ML estimates:

[ML-r²SCAN] Zr8Ta3Ge6W9C9 (No. 123): formation energy from the elements = -0.5 eV per atom